Surrogate-model predictions

A Ni interstitial beside a N atom occupying an O site in monoclinic HfO2 (P21/c) was studied in ML-predicted HSE06, where its binding energy (Fermi level at the conduction band's bottom) equals -0.04 eV.
Be in place of one Si atom next to substitutional N on the Si sublattice in 4H-SiC (P63mc) was studied in surrogate HSE06, where its charge-conserving binding energy for Be_Si(-1) + N_Si(+1) → Be_Si–N_Si(0) equals 0.97 eV.